crystal; symmetry; system; functional; remark; result
Ag₂MgGeSe₄; No. 82; neutral Se vacancy, Se-rich conditions; ML-r2SCAN+rVV10; -; formation energy 2.1 eV
MnNiPtMg; No. 216; -; ML-r2SCAN; -; heat of formation -0.5 eV atom⁻¹
SnZn₂₅Te₂₆; No. 143; -; ML-DD-r2SCANH with spin-orbit coupling; -; estimated energy band gap 1.5 eV
Ba₃ZnTeO₆; No. 15; -; ML-PBEsol+U; -; high-frequency dielectric constant ε_∞ 4.5
CuGaTeS; Cc; C on S's site; ML-DD-RSH-CAM; further charges may be stable; acceptor ionization energy (0/-) 0.4 eV
GaAlO3; R32; S on O's site; ML-HSE06; further charges may be stable; (+/0) level relative to the valence band maximum 1.7 eV
Fm-3m BaO(100) on Fd-3m LuRh2(100); -; -; ML-r2SCAN+rVV10; this method failed a lab check; interface separation energy 1.8 J/m2
TiCoSi; No. 62; (101) facet; ML-RPBE; -; energy of hydrogen adsorption with the revised Perdew–Burke–Ernzerhof (RPBE) functional -0.9 eV